Estimated by a model fitted to DFT

Formula, Symmetry, System, Functional, Remark, Result
polar orthorhombic HfO2, -, substitutional Be on the Hf sublattice paired with Ca on the Hf site, ML-predicted HSE06, shallow levels aren't counted, ε(-1/-2) above the valence band maximum 1.42 eV
wurtzite GaN, -, one C atom in place of a host N atom with a single F interstitial as its nearest neighbour, ML-HSE06, shallow levels aren't counted, ε(+2/0) referenced to the valence band edge 0.92 eV
monoclinic ZrO2, P21/c, complex of Si on the O sublattice and the O_Zr substitutional defect at nearest-neighbour separation, ML-predicted HSE06, shallow levels aren't counted, -2/-4 level relative to the VBM 4.08 eV
β-Si3N4, P63/m, one C atom in place of a host N atom directly beside the Zr_Si substitutional defect, estimated HSE06, shallow levels aren't counted, energy of the +1/0 transition above the valence band top 1.27 eV
4H-SiC, -, As_Si-Mg_Si complex, estimated HSE06, shallow levels aren't counted, thermodynamic charge transition level (0/-1) from the valence band 0.8 eV